Learned estimates of DFT results for materials that may not exist (not simulated directly)

We ran ML-r²SCAN on Hf4Ni15Ga (space group P4/mmm) and found that its degree of spin polarization of the current is 7 %.

We ran ML-r2SCAN+U on V8O13Br3 (space group P1) and found that its degree of spin polarization of the current is 100 %.

When Cu3Ru (space group I4/mmm) is calculated with ML-r²SCAN, the degree of spin polarization of the current is 16 %.

When Y2CoCu3RuRh13 (space group Pm) is calculated with ML-r²SCAN, the degree of spin polarization of the current is 3 %.

We ran ML-r²SCAN on LaRh2Fe4 (space group I4/mmm) and found that its degree of spin polarization of the current is 36 %.

When Sc6NiCa2 (space group P-62m) is calculated with ML-r²SCAN, the degree of spin polarization of the current is 2 %.

We ran ML-r2SCAN+rVV10 on Nd6MnTe2 (space group P-62m) (remark: 4f moments left out) and found that its degree of spin polarization of the current is 10 %.

When Ru3Pd12Pt (space group P4/mmm) is calculated with ML-r²SCAN, the degree of spin polarization of the current is 12 %.

We ran ML-r²SCAN on MnNi8 (space group I4/mmm) and found that its degree of spin polarization of the current is 60 %.

When VMn5Si2 (space group R-3m) is calculated with ML-r²SCAN, the degree of spin polarization of the current is 55 %.

We ran ML-r²SCAN on Co2Ni3Ga (space group P-3m1) and found that its degree of spin polarization of the current is 71 %.

We ran ML-r²SCAN on WNi4B (space group P-4m2) and found that its degree of spin polarization of the current is 7 %.

When SrScIr6B4 (space group Pmmm) is calculated with ML-r²SCAN, the degree of spin polarization of the current is 8 %.

We ran ML-r²SCAN on LaNi2Cu4 (space group I4/mmm) and found that its degree of spin polarization of the current is 8 %.

We ran ML-r²SCAN on Ba2Co3RuSb4 (space group P-4m2) and found that its degree of spin polarization of the current is 22 %.

When Zr6Cu3Pd15Rh8 (space group P4/nmm) is calculated with ML-r²SCAN, the degree of spin polarization of the current is 2 %.